# Learned estimates of DFT results

When interstitial H in Ba5Ta2O10 (Cmc21) is calculated with ML-r2SCAN with HSE06 band edges (remark: further charges may be stable), the transition level above valence band (+1/0) is 3.40 eV.